Surrogate-model predictions for possibly hypothetical materials (not first-principles results)

[ML-r2SCAN] amorphous La36Si32Ba32 oxide (remark: a learned potential made the glass): low-frequency dielectric constant = 15.4
[ML-r2SCAN] VRuCo2 (P4/mmm, #123): plasma energy = 5.12 eV
[ML-r2SCAN] CdRu/a-HfSiO4 (remark: a learned potential made the glass; this method failed a lab check): effective workfunction Φ_eff = 4.02 eV
[an ML model of a dielectric-dependent hybrid + SOC] junction between CaSnO3 and Sr0.5Ba0.5TiO3, pseudomorphic on KNbO3(001) (remark: this method failed a lab check): valence band discontinuity ΔEv (positive if higher in CaSnO3) = -1.11 eV
[ML-r²SCAN+rVV10 with HSE06 band edges] monolayer MoSi2N4 on TaC(100) (remark: this method failed a lab check): barrier height ΦBn = 0.01 eV
[ML-r2SCAN] MgSn7Nb8O28 (C2), (301) surface: E_vac − E_VBM = 6.02 eV
[an ML model of a learned potential] non-crystalline La0.18Te0.38S0.44: density (d) = 4.88 g/cc
[ML-r²SCAN+rVV10] non-crystalline La0.53Bi0.42Mg0.05O1.475 (remark: a learned potential made the glass): mass per unit volume = 6.99 g/cc
[ML-r2SCAN] TaB12(210) surface (Fm-3m, #225): ΔE_ads(CH3) at the r²SCAN level = -0.38 eV
[ML-r²SCAN+rVV10] NaSc2PS2(10-12) surface (P-3m1, #164): E_vac − E_VBM = 4.64 eV
[ML-r2SCAN] Zn15TeO16 (Cm): B0 = 134 GPa
[ML-r2SCAN] La2CuBaAs2O2 (P-4m2, #115): predicted energy band gap = 0.00 eV